ML-r2SCAN+rVV10 with HSE06 band edges gives ML WSi2N4 contacted by niobium diselenide (remark: this method failed a lab check) an electron barrier of 2.36 eV.